Machine-learning estimates, not calculations

Within ML-r2SCAN+rVV10, orthorhombic RuP₂(010)/orthorhombic Ag₂SO₄(001) is found to have a separation work of 1.52 J m⁻². tetragonal Hf₃Si₂(110)/monoclinic Ta₂O₅(100) was studied in ML-r2SCAN+rVV10 (remark: this method failed a lab check: work of separation), where its separation work equals 3.12 J m⁻². Pm-3m TmTl(100) on Fm-3m ScSb(100) was studied in ML-r2SCAN+rVV10, where its separation work equals 1.74 J m⁻². Within ML-r2SCAN+rVV10, cubic TiN(100)/hexagonal Ni₃N(101̄1) is found to have a separation work of 3.21 J m⁻². Within ML-r2SCAN+rVV10, tetragonal Mn₂Au(001)/trigonal Pr₂O₂Se(011̄1) (remark: this method failed a lab check: work of separation) is found to have a separation work of 1.39 J m⁻². orthorhombic BaSiN₂(010)/pyrochlore La₂Zr₂O₇(110) was studied in ML-r2SCAN+rVV10, where its separation work equals 0.67 J m⁻². Within ML-r2SCAN+rVV10, fcc Rh(111)/cubic GaAs(110) (remark: this method failed a lab check: work of separation) is found to have a separation work of 2.62 J m⁻². Within ML-r2SCAN+rVV10, I4/mmm Pa(110) on Fm-3m NaCl(100) (remark: this method failed a lab check: work of separation) is found to have a separation work of 0.61 J m⁻². Pm-3m TbMg(111) on Pm-3m YMg(100) was studied in ML-r2SCAN+rVV10, where its separation work equals 1.92 J m⁻². cubic NaBr(100)/cubic GeTe(110) was studied in ML-r2SCAN+rVV10, where its separation work equals 0.29 J m⁻². Within ML-r2SCAN+rVV10, cubic Si(100)/cubic Na₂S(110) is found to have a separation work of 0.87 J m⁻². tetragonal Ta₃B₂(100)/hexagonal FeSn(101̄0) was studied in ML-r2SCAN+rVV10, where its separation work equals 2.98 J m⁻². M-LiTa₃O₈(110)/orthorhombic ThS₂(011) was studied in ML-r2SCAN+rVV10, where its separation work equals 0.92 J m⁻². Within ML-r2SCAN+rVV10, the Os(0001)/V-terminated SrVO₃(001) interface (remark: this method has passed no lab check, and failed one on pairs that react) is found to have an ideal work of separation (W_sep) of 1.85 J m⁻². Within ML-r2SCAN+rVV10, the Ru(0001)/LaOCl(001) interface (remark: this method failed a lab check: a work of adhesion's change between two substrates) is found to have an ideal work of separation (W_sep) of 0.86 J m⁻². the Ru(0001)/HfGeO₄(112) interface was studied in ML-r2SCAN+rVV10 (remark: this method failed a lab check: a work of adhesion's change between two substrates), where its ideal work of separation (W_sep) equals 2.12 J m⁻². Within ML-r2SCAN+rVV10, orthorhombic CuTe(001)/marcasite-type CuSe₂(010) is found to have a separation work of 0.3 J m⁻². Within ML-r2SCAN+rVV10, α-GaGeTe(0001)/trigonal MgI₂(0001) is found to have a separation work of 0.22 J m⁻². Within ML-r2SCAN+rVV10, tetragonal AlInAs₂(112) [zincblende (110)]/monoclinic As₂Se₃(010) is found to have a separation work of 0.4 J m⁻². cubic NaCl(110)/cubic LiBr(110) was studied in ML-r2SCAN+rVV10, where its separation work equals 0.8 J m⁻². Within ML-r2SCAN+rVV10, TiSi₂(010) (Fddd)/rhombohedral ZnSnF₆(011̄2) (remark: this method failed a lab check: work of separation) is found to have a separation work of 0.75 J m⁻². Within ML-r2SCAN+rVV10, the W(110)/NaCl(001) interface (remark: this method failed a lab check: a work of adhesion's change between two substrates) is found to have an ideal work of separation (W_sep) of 0.4 J m⁻². rhombohedral InSe(0001)/rhombohedral Sr₃P₂O₈(0001) was studied in ML-r2SCAN+rVV10, where its separation work equals 0.25 J m⁻². tetragonal Hf₂Ge(112)/monoclinic ScNbO₄(010) was studied in ML-r2SCAN+rVV10 (remark: this method failed a lab check: work of separation), where its separation work equals 1.83 J m⁻².